Estimates for ideal, clean interfaces

ML-predicted r²SCAN+rVV10 gives the SrMg2N2(0001)/BeSe(110) interface an interfacial work of separation of 0.43 J/m². ML-predicted r²SCAN+rVV10 predicts that the Pd(111)/CdBr2(0001) [4H polytype] interface (remark: this method failed a lab check: work of separation) has an interfacial work of separation of 0.5 J/m². ML-predicted r²SCAN+rVV10 predicts that I4/mcm Mo2B(001) on P63mc MgTe(11-20) (remark: this method failed a lab check: work of separation) has an interfacial work of separation of 1.71 J/m². ML-predicted r²SCAN+rVV10 gives the ZrN(100)/CaZnF4(001) interface (remark: this method failed a lab check: work of separation) an interfacial work of separation of 1.43 J/m².